Surrogate-model predictions

crystal; symmetry; case; functional; remark; result
rutile SnO2; P42/mnm; In at a Sn site next to Si on the Sn site; ML-estimated HSE06; shallow levels aren't counted; E(+1/0) − E_VBM 0.4 eV
diamond; -; Se on the C sublattice as a nearest neighbour of one As atom in place of a host C atom; estimated HSE06; shallow levels aren't counted; +2/+1 charge-state transition energy above the VBM 1.41 eV
rhombohedral LaAlO3; -; Zr_La substitutional defect and Fe at a site normally held by Al side by side; ML-estimated HSE06; shallow levels aren't counted; thermodynamic charge transition level (+1/0) from the valence band 3.25 eV
hexagonal La2O3; P-3m1; single Zr atom replacing La paired with a single Sn atom replacing La at nearest-neighbour distance; ML-estimated HSE06; shallow levels aren't counted; +2/0 level relative to the VBM 3.56 eV
bulk 2H-WSe2; -; Cl on Se's site next to La on W's site; estimated HSE06; shallow levels aren't counted; ε(0/-1) − E_V 0.62 eV
h-BN; -; substitutional La on the B sublattice next to Mg at a B site; ML-estimated HSE06; shallow levels aren't counted; +1/0 charge-state transition energy above the VBM 1.54 eV
InGaZnO4; P2/m; Se at a site normally held by O and a single Be interstitial on neighbouring sites, an ordered alloy; surrogate HSE06; shallow levels aren't counted; E(+4/+2) − E_VBM 0.31 eV
alpha-Al2O3; R-3c; Ge replacing an Al atom next to Sn substituting for Al; estimated HSE06; shallow levels aren't counted; ε(-2/-4) above the valence band maximum 7.93 eV
zinc-blende AlAs; -; Cu interstitial immediately neighbouring Si substituting for Al; ML-estimated HSE06; shallow levels aren't counted; +2/0 charge-state transition energy above the VBM 1.4 eV
HfZrO4; Pc; vacant Zr site beside La substituting for Hf, an ordered alloy; surrogate HSE06; shallow levels aren't counted; transition level above valence band (+1/0) 0.82 eV
zircon, ZrSiO4; -; Zn at a site normally held by Zr and Cu at an interstitial site side by side; estimated HSE06; shallow levels aren't counted; thermodynamic charge transition level (0/-1) from the valence band 3.28 eV
wurtzite AlN; -; complex of a Sn atom occupying an Al site and Y on the Al site; ML-predicted HSE06; shallow levels aren't counted; transition level above valence band (+1/-1) 4.37 eV
polar orthorhombic HfO2; -; Ta on Hf's site next to interstitial N; estimated HSE06; shallow levels aren't counted; ε(+3/+2) − E_V 1.7 eV
m-ZrO2; -; Cd on Zr's site next to Si on Zr's site; estimated HSE06; shallow levels aren't counted; +2/+1 charge-state transition energy above the VBM 0.18 eV
bixbyite In2O3; Ia-3; Y at a site normally held by In in the first coordination shell of an extra N atom between lattice sites; ML-HSE06; shallow levels aren't counted; transition level above valence band (+2/+1) 1.29 eV
2H-WS2; -; Se occupying one S site in the first coordination shell of Re at a site normally held by W; ML-predicted HSE06; shallow levels aren't counted; E(0/-1) − E_VBM 1.5 eV
silicon; -; Bi_Si-Cu_i pair; estimated HSE06; shallow levels aren't counted; transition level above valence band (+1/0) 0.81 eV
wurtzite ZnO; P63mc; P_O-Li_i pair; ML-predicted HSE06; shallow levels aren't counted; ε(+2/+1) − E_V 0.66 eV
zinc-blende SiGe; -; F at a site normally held by Ge in the first coordination shell of substitutional S on the Si site, an ordered alloy; surrogate HSE06; shallow levels aren't counted; ε(+2/+1) − E_V 0.21 eV
β-Si3N4; -; single I atom replacing N adjacent to the Be-on-Si substitution; ML-estimated HSE06; shallow levels aren't counted; location of ε(+1/0) above the valence band edge 0.61 eV
cubic Sc2O3; Ia-3; Ag on Sc's site next to W on Sc's site; ML-estimated HSE06; shallow levels aren't counted; 0/-1 thermodynamic level (from VBM) 3.61 eV
alpha-SnO; P4/nmm; Ba at a site normally held by Sn immediately neighbouring the O monovacancy; estimated HSE06; shallow levels aren't counted; (+2/0) level measured from the valence band maximum 0.43 eV
hexagonal GaN; -; V_Ga-N_i complex; ML-HSE06; shallow levels aren't counted; +1/0 thermodynamic level (from VBM) 1.08 eV
bulk 2H-MoS2; -; V_Mo defect and Mn on the Mo sublattice on neighbouring sites; estimated HSE06; shallow levels aren't counted; ε(0/-1) referenced to the valence band edge 0.27 eV
zinc-blende ZnTe; -; Li substituting for Zn next to P at a Te site; estimated HSE06; shallow levels aren't counted; thermodynamic -1/-2 level above the valence band 0.2 eV
α-quartz SiO2; -; complex of a P_Si substitution and silicon in place of one oxygen atom; estimated HSE06; shallow levels aren't counted; +1/0 level, VBM-referenced 3.74 eV
4H-SiC; -; nearest-neighbor pair of an yttrium atom occupying a carbon site and a bismuth atom occupying a silicon site; surrogate HSE06; shallow levels aren't counted; E(0/-2) − E_VBM 2.84 eV